Surrogate-model predictions

{"compound": "P42/mnm RuO2(100) on I4mm BaSrTi2O6(100) [perovskite (110)]", "method": "ML-r²SCAN+rVV10", "remark": "this method failed a lab check: work of separation", "separation work [J/m^2]": 2.1}